These calculated values have been blurred a little, so none is exact

Calculations on a vacancy of O next to interstitial H in litharge-type SnO with approximate HSE06 (remark: the atom fills the vacancy) yield a binding energy with pair and constituents neutral of 1.31 eV.
Calculations on B-site Y with an adjacent B vacancy, q = -3 in zinc-blende BAs with approximate r2SCAN (remark: In r2SCAN the search met a form with two or more host atoms on other elements' sites, 1.8 eV under the path's top) yield an energy barrier for diffusion (excluding formation) (in all three dimensions) of 3.5 eV.
Calculations on the Ag interstitial in charge state +1 in silicon with approximate r2SCAN yield a rate-limiting migration barrier (in all three dimensions) of 0.18 eV.
Calculations on Mg on Hf's site next to Mg on Hf's site in polar orthorhombic HfO2 with approximate HSE06 (remark: the host may rearrange around Mg_Hf–Mg_Hf(0); the host may rearrange around Mg_Hf(0)) yield a binding energy in the neutral charge state of 1.52 eV.
With approximate HSE06, we obtain for fluorine on the oxygen site paired with hafnium on the lanthanum site in A-type La2O3 (remark: a level of Hf_La(0) may be missing) a binding energy (positive if they attract) (F_O(+1) + Hf_La(0) → F_O–Hf_La(+1)) of 0.08 eV.
With approximate HSE06, we obtain for F on O's site next to N on O's site in Hf0.5Zr0.5O2 in hafnia's polar orthorhombic form, with Hf and Zr in alternate (001) planes a neutral binding energy of 4.02 eV.
Calculations on a vacancy of Hf next to a vacancy of O in HfSiO4 (I41/amd) with approximate HSE06 (remark: the host may rearrange around v_Hf–v_O(+3); v_Hf–v_O(+3) may not be converged; the host may rearrange around v_Hf–v_O(+2)) yield a transition level for +3/+2 relative to the VBM of 0.76 eV.
Calculations on an O vacancy paired with a Zn vacancy in wurtzite ZnO with approximate HSE06 yield a neutral complex dissociation energy of 4.09 eV.
Calculations on the H_i defect and a single Sn vacancy side by side in rutile SnO2 with approximate HSE06 (remark: v_Sn–H_i(+1) can rearrange into a lower defect; the host may rearrange around v_Sn–H_i(+1); the host may rearrange around v_Sn–H_i(0); v_Sn–H_i can rearrange into a lower defect) yield a transition level above valence band (+1/0) of 1.45 eV.
With approximate HSE06, we obtain for one Ge atom in place of a host Si atom next to C on the Si sublattice in β-Si3N4 a binding energy with the Fermi level at the valence band's top of 0.4 eV.
With approximate HSE06, we obtain for the Se_P substitutional defect with the P monovacancy as its nearest neighbour in cubic InP (F-43m) (remark: at or just beyond a band edge in HSE06) a +4/+2 charge-state transition energy above the VBM of -0.39 eV.
With approximate HSE06, we obtain for Si on Al's site next to Zr on Al's site in wurtzite AlN a neutral complex dissociation energy of 0.95 eV.
Calculations on substitutional C on the N site and C at a site normally held by N side by side in zinc-blende BN with approximate HSE06 yield a -1/-2 thermodynamic level below the CBM of 3.11 eV.
With approximate HSE06, we obtain for Li on the Ga sublattice in the first coordination shell of one Sn atom in place of a host Ga atom in wurtzite GaN a E_B (neutral) of 2.78 eV.
Calculations on the Cu_Zn–V_Zn complex in the -3 charge state in zinc-blende ZnSe with approximate r2SCAN (remark: The guest and the vacancy have formal charges of one sign, so they may repel, and be kept together only by the definition) yield an activation energy for migration (in all three dimensions) of 1.7 eV.
Calculations on a nearest-neighbor pair of substitutional P on the Si sublattice and Mg on the Si site in 4H-SiC (P63mc) with approximate HSE06 yield a binding energy (positive if they attract) (Fermi level at the conduction band's bottom) of 1.24 eV.
With approximate HSE06, we obtain for a vacancy left by a missing C atom directly beside the Mg_C substitutional defect in diamond a fixed-charge binding energy for Mg_C(+1) + v_C(0) → Mg_C–v_C(+1) of 7.52 eV.
Calculations on migration of interstitial chromium in ZrO2 (P21/c) (monoclinic, charge +3, unpaired electrons: 3) with approximate HSE06 yield a long-range migration barrier (along [1 0 1]) of 2.09 eV.
Calculations on carbon at an oxygen site next to an extra, interstitial copper atom in α-Al2O3 with approximate HSE06 (remark: the host may rearrange around C_O–Cu_i(+3); a level of C_O–Cu_i may be missing) yield a fixed-charge binding energy (q = +3) of 0.94 eV.
With approximate HSE06, we obtain for a complex of Zr on the Si sublattice and an interstitial H atom at nearest-neighbour separation in α-quartz SiO2 (P3221) a defect-pair binding energy for Zr_Si(0) + H_i(-1) → Zr_Si–H_i(-1) of 0.65 eV.
With approximate HSE06, we obtain for Al on Si's site next to interstitial H in ZrSiO4 (I41/amd) a binding energy (Fermi level at the valence band's top) of -0.18 eV.
Calculations on the F_O-S_O pair in monoclinic Ga2O3 with approximate HSE06 yield a pair binding energy (F_O(+1) + S_O(+2) → F_O–S_O(+3)) of -0.07 eV.
With approximate HSE06, we obtain for Si on Sc's site next to a vacancy of O in bixbyite Sc2O3 a binding energy (positive if they attract) (Si_Sc(+1) + v_O(0) → Si_Sc–v_O(+1)) of 0.47 eV.
Calculations on a single B atom replacing Si and substitutional N on the O site on neighbouring sites in Si2N2O (Cmc21) with approximate HSE06 yield a transition level for +1/0 relative to the VBM of 0.75 eV.
With approximate r2SCAN, we obtain for mobile interstitial Ni in the 0 charge state in YF3 (orthorhombic) a rate-limiting migration barrier (along [0 1 0]) of 0.65 eV.
With approximate HSE06, we obtain for a vacancy on the Ti sublattice next to La on the Sr sublattice in tetragonal SrTiO3 (remark: sensitive to the host's soft mode; the perfect host can distort, which the reference lacks; La_Sr–v_Ti can rearrange into a lower defect; v_Ti can rearrange into a lower defect) a binding energy (positive if they attract) (La_Sr(+1) + v_Ti(-4) → La_Sr–v_Ti(-3)) of 0.35 eV.
With approximate HSE06, we obtain for the Sn-on-Ga substitution with substitutional Ga on the Zn site as its nearest neighbour in InGaZnO4 (P2/m) (an ordered alloy) a pair binding energy for a Fermi level at the valence band's top of -0.74 eV.
Calculations on a vacant O site directly beside N at a site normally held by O in cubic Y2O3 (Ia-3) with approximate HSE06 yield a binding energy of the -1 complex of 0.26 eV.
Calculations on a complex of a Nb atom occupying a Ti site and a H_i interstitial in rutile (TiO2) with approximate HSE06 (remark: sensitive to the host's soft mode) yield a transition level above valence band (+2/0) of 3.17 eV.
With approximate HSE06, we obtain for Cd on Ga's site next to O on P's site in zinc-blende GaP (F-43m) a transition level above valence band (0/-2) of 2.5 eV.
Calculations on Ge in interstitial configuration with charge 0 in Cu2O (Pn-3m) (cuprite) with approximate r2SCAN (remark: The lowest form's or the saddle's largest moves, in the smaller cell and then in HSE06, add up to over 0.8 Å, so HSE06's value is less sure) yield a rate-limiting migration barrier (in all three dimensions) of 0.95 eV.
Calculations on Sn in interstitial configuration carrying total charge +2 in MoS2 (P63/mmc) (bulk 2H) with approximate r2SCAN (remark: r2SCAN's barrier changed by -0.30 eV from the smaller supercell to the larger, so it may not be converged in the cell's size) yield a hopping barrier for long-range diffusion (within the (0 0 1) plane) of 1.67 eV.